These calculated values have been blurred a little, so none is exact

formula; space group; case; theory; remark; result
bixbyite In2O3; -; interstitial H next to interstitial H; approximate HSE06; -; binding energy (positive if they attract) (Fermi level at mid-gap) -0.33 eV
c-BN; -; O at a site normally held by N paired with S at a site normally held by N at nearest-neighbour distance; approximate HSE06; -; binding energy for all-neutral constituents 1.7 eV
monoclinic HfO2; -; C at an O site next to C in place of one O atom; approximate HSE06; a level of C_O–C_O may be missing; binding energy for C_O(-2) + C_O(-2) → C_O–C_O(-4) -0.91 eV
α-quartz SiO2; -; As on Si's site next to B on Si's site; approximate HSE06; -; binding energy for all-neutral constituents 3.98 eV
hexagonal GaN; -; Mg on the Ga site beside substitutional In on the Ga sublattice; approximate HSE06; a level of In_Ga–Mg_Ga(0) may be missing; binding energy (positive if they attract) (In_Ga(0) + Mg_Ga(0) → In_Ga–Mg_Ga(0)) -0.45 eV
4H-SiC; -; O interstitial and S on the C sublattice on neighbouring sites; approximate HSE06; -; Fermi-level-dependent binding energy at mid-gap 0.16 eV
monoclinic ZrO2; P21/c; nearest-neighbor pair of Mg at a Zr site and Al replacing a Zr atom; approximate HSE06; "the host may rearrange around Al_Zr–Mg_Zr(+2); the host may rearrange around Al_Zr(+1); the host may rearrange around Mg_Zr(+2)"; pair binding energy for a Fermi level at the host's own trapped hole's level 0.65 eV
hexagonal La2O3; -; Sr occupying one La site immediately neighbouring Al on the La sublattice; approximate HSE06; -; stabilization energy of the pair in Al_La(0) + Sr_La(-1) → Al_La–Sr_La(-1) 0.1 eV
germanium; -; complex of interstitial F and interstitial F at nearest-neighbour separation; approximate HSE06; -; binding energy, neutral complex from neutral partners 1.04 eV
HfZrO4; Pc; single Si atom replacing Hf and substitutional C on the O site side by side, an ordered alloy; approximate HSE06; the host may rearrange around C_O(+4); binding energy (positive if they attract) (C_O(+4) + Si_Hf(0) → C_O–Si_Hf(+4)) 2.83 eV
diamond cubic Si; -; Sb atom occupying a Si site beside a Ge_Si substitution; approximate HSE06; -; complex binding energy for total charge +1 0.52 eV
sphalerite-type CdTe; -; substitutional F on the Te site in the first coordination shell of the Cd vacancy; approximate HSE06; -; binding energy of the complex formed via F_Te(+1) + v_Cd(0) → F_Te–v_Cd(+1) 1.02 eV
crystalline InGaZnO4, with Ga and Zn ordered in rows; -; F on the O site next to substitutional Mg on the Zn sublattice; approximate HSE06; -; binding energy for all-neutral constituents 0.62 eV
β-Ga2O3; -; N occupying one O site next to a single Hf atom replacing Ga; approximate HSE06; -; binding energy (attraction positive) for Hf_Ga(+1) + N_O(0) → Hf_Ga–N_O(+1) 0.09 eV
wurtzite AlN; -; Zr_Al-V_N pair; approximate HSE06; -; binding energy (positive if they attract) (Zr_Al(+1) + v_N(0) → Zr_Al–v_N(+1)) 0.99 eV
tetragonal SrTiO3; I4/mcm; sodium substituting for strontium paired with a missing oxygen atom; approximate HSE06; "sensitive to the host's soft mode; the perfect host can distort, which the reference lacks"; binding energy (positive if they attract) (Na_Sr(-1) + v_O(+2) → Na_Sr–v_O(+1)) -0.14 eV
alpha-Al2O3; -; complex of Hf substituting for Al and Y at a site normally held by Al at nearest-neighbour separation; approximate HSE06; -; binding energy at E_F = mid-gap -0.07 eV